Properties predicted by machine learning

As₂Co₂O₅ (Pccn, orthorhombic) (at 300 K) was studied in ML-r2SCAN+U+rVV10, where its lattice thermal conductivity without isotope scattering equals 3.3 W m-1 K-1.
The (1 1 3) face of AuFeNi₆ (P4/mmm, tetragonal) was studied in ML-r2SCAN meta-GGA, where its E_vac − EF equals 4.79 eV.
Hg0.6875Mg0.3125Se/GaSb on GaSb(001) was studied in ML-HSE06 + SOC (remark: this method failed a lab check), where its ΔEc (GaSb relative to Hg₀.₆₈₇₅Mg₀.₃₁₂₅Se) equals 0.95 eV.
The (102) surface of AgRuF4 (P21/c) (from the bulk band edges) was studied in ML-HSE06 hybrid DFT, where its ionisation energy equals 7.10 eV.
Within ML-r2SCAN and r2SCAN+rVV10, ordered Cd₀.₅Zn₀.₅S (P4̄m2, tetragonal) is found to have an εs of 8.9.
Within ML-r2SCAN meta-GGA, neutral V(C) in C₂N₂O (I4/mmm, tetragonal) (C-rich) is found to have an energy of formation of 2.25 eV.
Within ML-r2SCAN meta-GGA, the amorphous SiO₂/HfO₂ interface modified by a layer of yttrium oxide (remark: a learned potential made the glass; this method failed a lab check; the HfO2 is largely crystalline) is found to have a shift in threshold voltage of -0.389 V.
Within ML-r2SCAN with hybrid band edges, amorphous Sc₀.₈Ho₀.₂O₁.₂₉N₀.₁₄ on 4H-SiC (remark: a learned potential made the glass; this method failed a lab check; 4f levels left out) is found to have a conduction band offset (CBO, barrier for electrons) of 0.35 eV.
C₅Nb₄P₂Ta₆Tc₂ (P4/mmm, tetragonal) was studied in ML-r2SCAN meta-GGA, where its incompressibility equals 268 GPa.
Within ML-HSE06 hybrid DFT, BaCaSi (P6̄2m, hexagonal) is found to have a predicted band gap Eg of 0.18 eV.
Al₆Ca₄O₁₂Se (I4̄3m, cubic) was studied in ML-r2SCAN meta-GGA, where its shear elastic modulus equals 29.9 GPa.
Within ML-r2SCAN meta-GGA, O₁₂Se₄SnTh (P1̄, triclinic) is found to have a mh* of 7.0 m_0.
Within ML-r2SCAN with HSE06's shift, non-crystalline Si₀.₇₁Hf₀.₁₈B₀.₁₁O₁.₉₅ (remark: a learned potential made the glass; this method failed a lab check) is found to have a predicted Tauc gap of 6.48 eV.
Within ML-r2SCAN meta-GGA, CuMnSe₄ (C2, monoclinic) is found to have an incompressibility of 32.1 GPa.
Within ML-r2SCAN meta-GGA, non-crystalline Mg₀.₅₉Si₀.₃₃La₀.₀₈O₁.₃₇ (remark: a learned potential made the glass) is found to have a predicted energy gap including band tails of 4.16 eV.
Within ML-DFT (PBEsol), GeCoAs2 (Pnma) is found to have a predicted band gap Eg of 0.00 eV.
Within ML-HSE06 + SOC, Al0.125Ga0.875As0.625P0.375/In0.5Al0.5As0.375P0.625 on GaP(001) (remark: this method failed a lab check) is found to have a ΔEc (In₀.₅Al₀.₅As₀.₃₇₅P₀.₆₂₅ relative to Al₀.₁₂₅Ga₀.₈₇₅As₀.₆₂₅P₀.₃₇₅) of -0.41 eV.
Within ML-r2SCAN+D3, non-crystalline Se₀.₅₂As₀.₂₄Si₀.₁₃Ge₀.₁₁ (remark: a learned potential made the glass) is found to have a formation energy per atom (ΔEf) of -0.17 eV per atom.
Within ML-r2SCAN meta-GGA, O₁₀Sr₅Ta₂ (Cmcm, orthorhombic) is found to have an εs of 22.0.
Within ML-r2SCAN meta-GGA, the (112̄0) face of KN₂Ta (R3, rhombohedral) is found to have an E_surf of 1.42 J/m2.
Within ML-HSE06 + SOC, Cd0.0625Mg0.9375Se0.6875Te0.3125/GaP0.5Sb0.5 on GaSb(001) (remark: this method failed a lab check) is found to have a ΔEc (GaP₀.₅Sb₀.₅ relative to Cd₀.₀₆₂₅Mg₀.₉₃₇₅Se₀.₆₈₇₅Te₀.₃₁₂₅) of -0.56 eV.
Within ML-r2SCAN meta-GGA, a Be₃Hf electrode on amorphous HfO₂, with 4.5 interfacial O atoms per nm² (remark: a learned potential made the glass; this method failed a lab check) is found to have an effective work function of 3.60 eV.
La(Mg) in F₂Mg (Fm3̄m, cubic) (in the growth that favours it most) was studied in ML-r2SCAN with HSE06 band edges (remark: further charges may be stable), where its defect formation energy with EF halfway between the VBM and CBM equals -0.53 eV.
The (0001) surface of Fe2Cr2Te5 (P63/mmc) was studied in ML-r2SCAN+rVV10, where its E_surf equals 0.29 J/m2.
InO₉P₃ (Cmce, orthorhombic) was studied in ML-r2SCAN meta-GGA (remark: without LO-TO splitting), where its top zone-centre optical mode equals 1358 cm-1.
Within ML-r2SCAN with HSE06 band edges, P on S's site in SrHfS3 (Pnma) (in the growth that favours it most) (remark: further charges may be stable) is found to have a defect formation energy with EF halfway between the VBM and CBM of 1.48 eV.
Within ML-r2SCAN meta-GGA, Mo₃Ti₄ (C2/m, monoclinic) is found to have an incompressibility of 163 GPa.
Within ML-r2SCAN+U, the (10-2) surface of K6Co2Cl7 (P21/c) is found to have an ionisation energy of 3.61 eV.
a Mn₃W electrode on amorphous ZrO₂, with 7 interfacial O atoms per nm² was studied in ML-r2SCAN meta-GGA (remark: a learned potential made the glass), where its unrelaxed work of separation equals 2.72 J/m2.
Within ML-r2SCAN+rVV10, amorphous Co77Fe23 oxide (remark: a learned potential made the glass) is found to have a formation energy per atom (E_form) of -1.64 eV per atom.
Hᵢ in La₂O₂Te (I4/mmm, tetragonal) (in the growth that favours it most) was studied in ML-r2SCAN with HSE06 band edges (remark: further charges may be stable), where its defect formation energy with EF halfway between the VBM and CBM equals 1.47 eV.
Within ML-HSE06 hybrid DFT, O₃SbTl (R3̄, rhombohedral) is found to have a high-frequency dielectric constant of 4.01.